Properties predicted by machine learning for known or invented materials (not simulated directly)

When a neutral Ti vacancy in Ti$_{16}$TaHf$_7$Si$_{48}$ (P4$_3$32, no. 212) (Ti-rich) is calculated with ML-r2SCAN, the E$_f$ is 2.75 eV.
We ran ML-r2SCAN on a neutral Be vacancy in AlBeHf$_3$SiN$_7$ (I-4m2, no. 119) (Be-rich) and found that its E$_f$ is 4.68 eV.
When a neutral Co vacancy in Co$_2$MgO$_4$ (I4$_1$/amd, no. 141) (Co-rich) is calculated with ML-r2SCAN+U, the E$_f$ is 5.64 eV.
We ran ML-r2SCAN+rVV10 on a neutral Se vacancy in KNiSe$_3$ (P-31m, no. 162) (Se-rich) and found that its E$_f$ is 0.80 eV.
When a neutral Al vacancy in Ga2AlAs3 (P4332) (Al-rich) is calculated with ML-r2SCAN+rVV10, the E$_f$ is 4.27 eV.
When a neutral Ba vacancy in BaHf4O9 (Pmmn) (Ba-rich) is calculated with ML-r2SCAN, the E$_f$ is 9.32 eV.
We ran ML-r2SCAN on a neutral O vacancy in Hf$_2$CoO (C2, no. 5) (O-rich) and found that its E$_f$ is 5.71 eV.
We ran ML-r2SCAN+rVV10 on a neutral monovacancy in Te (P3$_1$21, no. 152) (Te-rich) and found that its E$_f$ is 1.02 eV.
We ran ML-r2SCAN on a neutral O vacancy in FrCsLaNp3O12 (P4/nmm) (O-rich) and found that its E$_f$ is 1.38 eV.
When a neutral O vacancy in MgTiO4 (Cmmm) (O-rich) is calculated with ML-r2SCAN, the E$_f$ is 0.45 eV.
We ran ML-r2SCAN on a neutral Ir vacancy in Zn$_3$Ag$_2$Ir (Cmmm, no. 65) (Ir-rich) and found that its E$_f$ is 0.92 eV.
We ran ML-r2SCAN on a neutral N vacancy in SnAl$_2$MgN$_4$ (I-4, no. 82) (N-rich) and found that its E$_f$ is 3.48 eV.
When a neutral O vacancy in Al$_2$SiO$_5$ (R32, no. 155) (O-rich) is calculated with ML-r2SCAN, the E$_f$ is 6.33 eV.
When a neutral Mg vacancy in Mg$_2$Ba$_2$As$_2$O (P6$_3$/mmc, no. 194) (Mg-rich) is calculated with ML-r2SCAN, the E$_f$ is 4.00 eV.
When a neutral S vacancy in AgLaP2S6 (P-31c) (S-rich) is calculated with ML-r2SCAN+rVV10, the E$_f$ is 1.37 eV.
When a neutral Mn vacancy in Fe$_2$MnTi$_2$Si (Cmcm, no. 63) (Mn-rich) is calculated with ML-r2SCAN, the E$_f$ is 2.27 eV.
We ran ML-r2SCAN on a neutral Cu vacancy in CuCo$_2$Fe$_4$Ba$_2$Ge$_6$ (P-6m2, no. 187) (Cu-rich) and found that its E$_f$ is 0.57 eV.
When a neutral O vacancy in MgCa$_2$C$_2$O$_7$ (P-42$_1$m, no. 113) (O-rich) is calculated with ML-r2SCAN, the E$_f$ is 4.48 eV.
We ran ML-r2SCAN on a neutral O vacancy in V$_2$PbO$_7$ (Pa-3, no. 205) (O-rich) and found that its E$_f$ is 1.89 eV.
We ran ML-r2SCAN on a neutral Si vacancy in AlTa$_4$Si$_3$ (P6$_3$/mmc, no. 194) (Si-rich) and found that its E$_f$ is 1.79 eV.
We ran ML-r2SCAN+rVV10 on a neutral S vacancy in PtBiAgS$_3$ (P2$_1$2$_1$2$_1$, no. 19) (S-rich) and found that its E$_f$ is 1.88 eV.
When a neutral Ba vacancy in Fe$_4$BaO$_7$ (P6$_3$/m, no. 176) (Ba-rich) is calculated with ML-r2SCAN+U, the E$_f$ is 8.86 eV.
We ran ML-r2SCAN on a neutral Zn vacancy in Al$_3$Ga$_4$ZnCa$_2$ (P-4m2, no. 115) (Zn-rich) and found that its E$_f$ is 0.64 eV.
When a neutral Cl vacancy in HClO$_3$ (P2$_1$2$_1$2$_1$, no. 19) (Cl-rich) is calculated with ML-r2SCAN+rVV10, the E$_f$ is 2.19 eV.